Machine-learning estimates, not calculations

Pm-3m Ca3PN(110) on P3221 SiO2(01-11) was studied in ML-predicted r2SCAN+rVV10, where its ideal work of separation equals 1.9 J m⁻².

a hexagonal TaB₂(0001)/orthorhombic SnS(100) junction was studied in ML-predicted r2SCAN+rVV10 (remark: this method failed a lab check: work of separation), where its ideal work of separation equals 2.2 J m⁻².

a cubic LaPb₃(111)/hexagonal La(0001) junction was studied in ML-predicted r2SCAN+rVV10, where its ideal work of separation equals 1.7 J m⁻².

an orthorhombic ZrGe₂(010)/cubic NaCl(100) junction was studied in ML-predicted r2SCAN+rVV10 (remark: this method failed a lab check: work of separation), where its ideal work of separation equals 0.9 J m⁻².